Machine-learning estimates, not calculations

{"formula": "monoclinic O2Zr", "sg": "P2_1/c, no. 14", "case": "lanthanum-manganese pair (La(Zr)–Mn(i))", "xc": "ML-estimated HSE06", "remark": "shallow levels aren't counted", "E(4+/3+) - E_VBM [eV]": 0.14}
{"formula": "bixbyite In2O3", "sg": "Ia-3, no. 206", "case": "cadmium-nitrogen pair (Cd(In)–N(O))", "xc": "surrogate HSE06", "remark": "shallow levels aren't counted", "E(3+/2+) - E_VBM [eV]": 1.29}